{"compound": "VSb2(010) surface", "space_group": "Fddd", "method": "ML-r2SCAN", "work function [eV]": 4.5}
{"compound": "GdAgTi2O6", "space_group": "Pmc21", "method": "ML-r2SCAN", "predicted band gap [eV]": 2.5}
{"compound": "amorphous Si78Y22 oxynitride with 30% N", "method": "ML-r2SCAN", "remark": "a learned potential made the glass", "static dielectric constant": 8}
{"compound": "Al0.875Ga0.125As/GaAs0.8125P0.1875 on AlAs0.875P0.125(110)", "method": "ML-HSE06 with spin–orbit coupling", "remark": "this method failed a lab check", "electron barrier from the first layer into the second [eV]": 0.0}
{"compound": "CsYTe4", "space_group": "P4/nbm", "method": "ML-r2SCAN and r2SCAN+rVV10", "electronic permittivity": 8}
{"compound": "In0.0625Ga0.9375As0.75P0.25/In0.375Ga0.625As0.5625P0.4375 on Al0.5Ga0.5P(001)", "method": "ML-HSE06 with spin–orbit coupling", "remark": "this method failed a lab check", "hole barrier from the first layer into the second [eV]": 0.0}
{"compound": "crystalline Tc3Pt/zirconia interface, with 7 interfacial O atoms per nm²", "method": "ML-r2SCAN", "remark": "a learned potential made the glass", "unrelaxed work of separation [J/m²]": 2.3}
{"compound": "Ca2Ga2Br", "space_group": "P6_3/mmc", "method": "ML-r2SCAN+D4", "formation energy [eV per atom]": -1.1}